Task: estimate the ML-r²SCAN+rVV10 shifted to the HSE06 gap result for PbSc2ZrS6 in C2/m.
Answer: direct optical absorption coefficient α at λ = 589 nm 0.0 per μm

Task: estimate the ML-r²SCAN shifted to the HSE06 gap result for BaIrWO6 in P312.
Answer: direct optical absorption coefficient α at λ = 589 nm 12.1 per μm

Task: estimate the ML-r²SCAN+rVV10 shifted to the HSE06 gap result for the rubidium zinc iodide Rb2ZnI4 in I-42m.
Answer: direct optical absorption coefficient α at λ = 589 nm 0.0 per μm

Task: estimate the ML-r²SCAN+rVV10 shifted to the HSE06 gap result for the thallium silver niobium selenide Tl2AgNbSe4 in Fddd.
Answer: direct optical absorption coefficient α at λ = 589 nm 0.0 per μm

Task: estimate the ML-r²SCAN shifted to the HSE06 gap result for the sodium tantalum molybdenum oxide NaTaMoO6 in P-421m.
Answer: direct optical absorption coefficient α at λ = 589 nm 0.0 per μm

Q: What does ML-r²SCAN+rVV10 shifted to the HSE06 gap give for Mg5P2Te2 in P21/m?
A: The direct optical absorption coefficient α at λ = 589 nm is 0.1 per μm.

Task: estimate the ML-r²SCAN+rVV10 shifted to the HSE06 gap result for PtC4O2N2H10F2 in P-1.
Answer: direct optical absorption coefficient α at λ = 589 nm 0.0 per μm

Task: estimate the ML-r²SCAN shifted to the HSE06 gap result for RbHo(BH4)4 in Cc.
Answer: direct optical absorption coefficient α at λ = 589 nm 0.0 per μm

Task: estimate the ML-r²SCAN+U shifted to the HSE06 gap result for Mn4Si3Sn3O16 in P21212.
Answer: direct optical absorption coefficient α at λ = 589 nm 0.0 per μm

Task: estimate the ML-r²SCAN+rVV10 shifted to the HSE06 gap result for Ba2NI in R-3m.
Answer: direct optical absorption coefficient α at λ = 589 nm 0.0 per μm

Task: estimate the ML-r²SCAN+U shifted to the HSE06 gap result for alluaudite-like NaCo3(HPO4)2(PO4).
Answer: direct optical absorption coefficient α at λ = 589 nm 0.0 per μm

Task: estimate the ML-r²SCAN+rVV10 shifted to the HSE06 gap result for C13H3BI6F2N2Se in P-1.
Answer: direct optical absorption coefficient α at λ = 589 nm 3.9 per μm